# ML estimates for possibly hypothetical materials

- PbHfxTi1−xO3 (x = 0.25)/PbHfO3 heterojunction, (001) orientation, at the in-plane lattice constant of SrTiO3: an ML model of a dielectric-dependent hybrid with spin–orbit coupling (remark: this method failed a lab check) electron barrier from the first layer into the second 0.51 eV